Estimates for ideal, clean interfaces

| compound | functional | interface separation energy [J/m²] |
|---|---|---|
| MgI2 (0001) (P-3m1)/BiF3 (101) (Pnma) interface | estimated r2SCAN+rVV10 | 0.21 |
| Bi2GeTe4 (0001) (R-3m)/ZnTe (111)B (F-43m) interface | estimated r2SCAN+rVV10 | 0.32 |